Estimates, from a fitted model

Columns: ML-estimated bulk modulus [GPa]; ML-estimated shear modulus [gigapascals]
MgLi2Ge is 42.7 35.5
As0.98Mn0.02 (space group #225) is 44.1 29.0
Au2Se0.03S0.97 is 47.4 5.5
K5Zr2F13 is 29.8 16.7
MnEu2Se3O8 is 61 29.0
Gd1.6La0.4O3 is 134 61
MnC3SO3 is 25.6 11.8
Cr3Sb7 is 80 46.7
GdPd2.4Rh0.6B0.35 (space group #221) is 148 49.4
Ru3P is 268 90
Cs8Nd2AsCl19 is 13.5 6.4
CoMgDy is 56 26.3
Cu2EuP2 (space group #139) is 80 46.3
CoH2Se2O6 is 40.1 21.7
CrIO is 30.2 23.3
K3IS is 16.0 8.4
ZnKB4O6F3 (space group #14) is 44.0 28.8
Se0.15Cs0.85 is 2.92 1.14
AlYN2 is 148 72
CrRuPd is 213 101
GaH3 is 8.8 7.9
CuFe3KCl12 is 15.7 7.8
Ga4V2Sc3 is 98 66
Fe4CeAl8 (space group #139) is 120 76
Ir3Pd14Tb2 is 181 65
Ga0.0061Al0.6039Ni0.46Co0.93 is 185 77
W4Sc2O11 is 200 88
Be2CeSiS6 is 60 32.5
NaAs2 is 25.6 12.7
Bi3LaF12 is 59 28.4
YbGaO3 is 192 86
ReMnSr2O6 is 154 59